Estimated by a model fitted to DFT

At the surrogate r2SCAN+rVV10 level, Fm-3m Au(111) on Ia-3 AgSbF6(110) (remark: this method failed a lab check: work of separation) shows an ideal work of separation (W_sep) of 0.41 J m-2.
At the surrogate r2SCAN+rVV10 level, PrMg(100) [Pm3̄m] on Sc₅Si₃(0001) [P6₃/mcm] shows an ideal work of separation (W_sep) of 2.06 J m-2.
According to surrogate r2SCAN+rVV10, TiN(100) [Fm3̄m] on KErS₂(101̄1) [R3̄m] (remark: this method failed a lab check: work of separation) has an ideal work of separation (W_sep) of 0.51 J m-2.
According to surrogate r2SCAN+rVV10, Cmcm Pd3Te2(010) on Fm-3m RbF(100) (remark: this method failed a lab check: work of separation) has an ideal work of separation (W_sep) of 0.46 J m-2.
At the surrogate r2SCAN+rVV10 level, P42/mnm MoO2(100) on Fm-3m Pt(100) shows an ideal work of separation (W_sep) of 1.92 J m-2.
According to surrogate r2SCAN+rVV10, TiPtGe(110) [F4̄3m] on Sc₄C₃(110) [I4̄3d] has an ideal work of separation (W_sep) of 2.88 J m-2.
At the surrogate r2SCAN+rVV10 level, YOF(0001) [R3̄m] on RuP₂(010) [Pnnm] shows an ideal work of separation (W_sep) of 0.41 J m-2.
According to surrogate r2SCAN+rVV10, K₂PtCl₄(001) [P4/mmm] on SrZrN₂(101̄4) [R3̄m] has an ideal work of separation (W_sep) of 0.54 J m-2.
According to surrogate r2SCAN+rVV10, Ti₂GaN(0001) [P6₃/mmc] on ThCu₂P₂(0001) [P3̄m1] (remark: this method failed a lab check: work of separation) has an ideal work of separation (W_sep) of 3.29 J m-2.
According to surrogate r2SCAN+rVV10, BaAg₂(011) [Imma] on MoC(112̄0) [P6̄m2] has an ideal work of separation (W_sep) of 1.6 J m-2.
According to surrogate r2SCAN+rVV10, P63/mmc Ta4AlC3(0001) on F-43m InSb(111)A (remark: this method failed a lab check: work of separation) has an ideal work of separation (W_sep) of 2.76 J m-2.
According to surrogate r2SCAN+rVV10, TaAs(103) [I4₁md] on PtIn₂(111) [Fm3̄m] has an ideal work of separation (W_sep) of 1.29 J m-2.
At the surrogate r2SCAN+rVV10 level, ZrS₂(0001) [P3̄m1] on PbS(111) [Fm3̄m] shows an ideal work of separation (W_sep) of 0.27 J m-2.
At the surrogate r2SCAN+rVV10 level, Cmcm NbB(010) on Pnnm Zr2Se(100) shows an ideal work of separation (W_sep) of 2.82 J m-2.
According to surrogate r2SCAN+rVV10, CoSn(0001) [P6/mmm] on C(110) [Fd3̄m] (remark: this method failed a lab check: work of separation) has an ideal work of separation (W_sep) of 4.45 J m-2.
According to surrogate r2SCAN+rVV10, NbSe₂(0001) [P6₃/mmc] on MoGe₂(100) [Pnma] has an ideal work of separation (W_sep) of 0.95 J m-2.
At the surrogate r2SCAN+rVV10 level, K₃P(0001) [P6₃/mmc] on Ge₂ON₂(110) [Cmc2₁] shows an ideal work of separation (W_sep) of 1.58 J m-2.
At the surrogate r2SCAN+rVV10 level, Zr₃Ge(100) [P4₂/n] on Nb₂GaC(0001) [P6₃/mmc] shows an ideal work of separation (W_sep) of 3.81 J m-2.
At the surrogate r2SCAN+rVV10 level, Pm-3m SrMg(100) on R-3m CsICl2(12-32) (remark: this method failed a lab check: work of separation) shows an ideal work of separation (W_sep) of 2.75 J m-2.
According to surrogate r2SCAN+rVV10, Ru₇B₃(0001) [P6₃mc] on Rb₂S₃(110) [Cmc2₁] (remark: this method failed a lab check: work of separation) has an ideal work of separation (W_sep) of 1.71 J m-2.
According to surrogate r2SCAN+rVV10, P42/nmc Nb4O5(100) on Fm-3m LaBi(100) has an ideal work of separation (W_sep) of 1.75 J m-2.
According to surrogate r2SCAN+rVV10, P63/mmc NiSb(10-11) on P4/mmm Ba2Nb5O9(001) has an ideal work of separation (W_sep) of 1.47 J m-2.
At the surrogate r2SCAN+rVV10 level, Pt₃Ge(112) [I4/mcm] on FePd(001) [P4/mmm] shows an ideal work of separation (W_sep) of 3.89 J m-2.
At the surrogate r2SCAN+rVV10 level, Bi₂O₂Se(101) [I4/mmm] on LaAsTe(001) [Pnma] shows an ideal work of separation (W_sep) of 0.84 J m-2.